| formula | space group | method | remark | result |
|---|---|---|---|---|
| Y2ThSiON4 | I4/mcm | ML-DFT-r2SCAN | - | electron mass (along c) 0.98 m_e |
| Ca2Sn4MoSO12 | P-1, #2 | ML-r2SCAN+U | - | gap slope with pressure -2 meV/GPa |
| CoIr2Zn | P4/mmm, #123 | ML-DFT-r2SCAN | - | sunlight absorbed by an opaque piece 33.4 % |
| Co3Cu3H2 | P-3m1, #164 | ML-DFT-r2SCAN | - | daylight through a 10 nm film 26.6 % |
| Y3HfO5(OH)3 | I-4 | ML-r2SCAN+SOC | - | r2SCAN gap with the coupling 4.88 eV |
| Mn3Ge4Bi2Pt18Au5 | P3m1, #156 | ML-DFT-r2SCAN | - | magnetisation 0.010 T |
| non-crystalline 83.7TiO2·8.7Ta2O5·7.6BaO | - | ML-r2SCAN with HSE06's shift | a learned potential made the glass; this method failed a lab check | refractive index at 633 nm 2.314 |
| LaGaP2 | C2221, #20 | ML-DFT-HSE06 | - | predicted band gap with spin-orbit coupling 0.53 eV |
| Dy2Ti2Sn2O11 | P21212, #18 | ML-DFT-r2SCAN | - | largest clamped film e31f 0.326 C/m² |
| Cs3K2GaSb2 | R-3m, #166 | ML-r2SCAN+rVV10 | - | electron density of states mass 0.62 m_e |
| Lu25Sc6Zn9 | P63/mcm | ML-DFT-r2SCAN | - | reflectance (650 nm) 57.2 % |
| a-Co69W31 | - | ML-DFT-r2SCAN | a learned potential made the glass | mean bond length 2.609 Å |
| RaYbF5 | C2/c, #15 | ML-DFT-r2SCAN | - | vibrational free energy (298 K) -4 meV/atom |
| Ca5Ga | P4/mmm, #123 | ML-DFT-r2SCAN | - | volume 36.8 Å³/atom |
| Sr3Au6Ge2Sn | P-3m1, #164 | ML-DFT-r2SCAN | - | interband ε2 (1.5 eV) 19.9 |
| EuCoN | Pnma, #62 | ML-DFT-r2SCAN | - | size of the spin polarisation at Fermi level 70.6 % |